Estimates, from a fitted model

# ML-estimated heat of formation [eV/atom]; ML-estimated thermal conductivity k [W/mK]
BeAg2Cl4 = -1.1 0.413
Nb2Co2O7 = -2.3 2.43
KAlH2CO5 = -2.1 1.88
GdZn3 = -0.37 18.0
NbAl0.79Cu1.21 = -0.27 17.7
Zn1.93Co1.07O4 = -1.5 4.08
K2RbScP2O8 = -2.9 1.96
CdH2 = 0.17 3.70